Surrogate-model predictions

compound; symmetry; case; functional; remark; result
β-Ga2O3; -; one N atom in place of a host O atom with interstitial F as its nearest neighbour; ML-estimated HSE06; shallow levels aren't counted; energy of the -1/-2 transition above the valence band top 2.93 eV
BN; F-43m; one W atom in place of a host B atom in the first coordination shell of O at an interstitial site; ML-HSE06; shallow levels aren't counted; location of ε(+2/+1) above the valence band edge 1.53 eV
wurtzite GaN; P63mc; Na-on-Ga substitution adjacent to In on the Ga sublattice; ML-HSE06; shallow levels aren't counted; ε(+1/0) − E_V 0.11 eV
monoclinic HfO2; P21/c; complex of one O atom in an interstitial position and the B_Hf substitutional defect at nearest-neighbour separation; ML-estimated HSE06; shallow levels aren't counted; position of the +2/+1 level above the VBM 0.55 eV
α-Al2O3; -; nearest-neighbor pair of Sn replacing an Al atom and substitutional La on the Al sublattice; ML-estimated HSE06; shallow levels aren't counted; thermodynamic -1/-2 level above the valence band 8.08 eV
low quartz (SiO2); -; Al-on-Si substitution with a single N atom replacing O as its nearest neighbour; estimated HSE06; shallow levels aren't counted; transition level above valence band (-1/-2) 5.37 eV
4H-SiC; P63mc; S on C's site next to interstitial Be; surrogate HSE06; shallow levels aren't counted; thermodynamic +4/+2 level above the valence band 0.85 eV
Hf0.5Zr0.5O2 in hafnia's polar orthorhombic form, with Hf and Zr in alternate (001) planes; -; nearest-neighbor pair of an extra, interstitial N atom and La on the Zr site; ML-HSE06; shallow levels aren't counted; transition level above valence band (+4/+2) 0.99 eV
cubic Sc2O3; -; complex of the Mn interstitial and Se occupying one O site at nearest-neighbour separation; surrogate HSE06; shallow levels aren't counted; +6/+5 charge-state transition energy above the VBM 0.59 eV
InGaZnO4; P2/m; extra Co atom between lattice sites next to one Re atom in place of a host Ga atom, an ordered alloy; ML-estimated HSE06; shallow levels aren't counted; location of ε(+3/+2) above the valence band edge 1.81 eV
antiferrodistortive SrTiO3; -; Re on Ti's site next to interstitial Li; surrogate HSE06; shallow levels aren't counted; thermodynamic charge transition level (+3/+2) from the valence band 2.52 eV
zircon-type HfSiO4; -; tin at a silicon site beside nitrogen in place of one oxygen atom; estimated HSE06; shallow levels aren't counted; ε(-1/-2) − E_V 6.95 eV
fluorite CaF2; -; Al_Ca-H_i pair; estimated HSE06; shallow levels aren't counted; location of ε(+2/0) above the valence band edge 5.17 eV
hexagonal GeO2; -; Mo at a site normally held by Ge with a vacancy left by a missing Ge atom as its nearest neighbour; ML-HSE06; shallow levels aren't counted; ε(0/-1) − E_V 3.69 eV
zinc-blende GaAs; -; first-neighbour pair formed by the Cl-on-As substitution and the B-on-Ga substitution; estimated HSE06; shallow levels aren't counted; ε(+2/0) − E_V 0.87 eV
2H-AlN; -; Mn_Al-Na_Al complex; surrogate HSE06; shallow levels aren't counted; transition level above valence band (0/-1) 1.71 eV